ML-r2SCAN on a learned potential's paths gives calcium vacancy migration in calcium metastannate (#62) (ion charge: 2, path: the easiest) a migration barrier of 3.09 eV.
ML-HSE06 on a learned potential's paths gives Rb migration by the interstitial mechanism in Rb2UO4 (I4/mmm) (charge: 1, path: the easiest) a migration barrier of 0.30 eV.
ML-r2SCAN on a learned potential's paths gives oxygen vacancy migration in TiZr3O8 (#2) (ion charge: -2, path: the easiest) a migration barrier of 0.77 eV.
ML-r2SCAN on a learned potential's paths predicts that Ti migration by the vacancy mechanism in Ti3VCo2 (Cc) (path: the easiest) has a migration barrier of 0.71 eV.